Estimates, from a fitted model

# ML-estimated bandgap [electronvolts]; ML-estimated θ_D [K]; ML-estimated atomic volume Ω [Å³]; ML-estimated thermal conductivity [W/(m K)]; ML-estimated melting point [kelvin]
MgSc1.9In0.1S4 2.91 365 21.5 4.1 1829
Ag₂CdS₄Si 2.72 230 21.9 0.56 1206
Sr2VReO6 (P21/c) 0.27 465 12.10 3.5 2085
Mn₃Nb₂O₈ (I4₁/a) 2.62 459 11.61 2.5 1691
Ca₂.₉₉Mg₀.₀₁Fe₁.₉₇Al₀.₀₃Si₃O₁₂ 2.87 726 10.95 7.4 1818
BaSrGe4O4N4 3.77 399 14.75 3.5 1622
Er₂K₂Sb₂Se₉ 1.42 178 28.3 0.80 1040
ZnO₀.₈₅Ga₀.₁₅ 2.49 396 12.42 5.8 1703
AlAsDySb 0.81 258 25.5 3.6 1514
As₂BaO₁₁V₂ (R3̄m) 2.48 386 13.62 2.4 1180
Sr₀.₀₄Pb₀.₉₆Se (Fm3̄m) 0.29 168 28.9 1.5 1348
TbIn₀.₉₇Sc₀.₀₃O₃ 3.84 414 13.81 5.4 2239
Cs2Ga0.03Pb0.97I5.97 1.52 95.8 45.8 0.33 751
Cu2NCl 1.98 217 16.09 2.3 762
Cu₆Ge₅.₉₂Si₀.₀₈O₂₄H₁₂ 3.70 426 10.12 3.8 1002
AlK₂LiP₂ 2.22 346 23.0 2.1 1148